Surrogate-model predictions

## 4H-CSi (space group P63mc, hexagonal), Va_C-mediated S_C diffusion, charge state +2
ML-predicted HSE06 results
migration barrier: 4.87 eV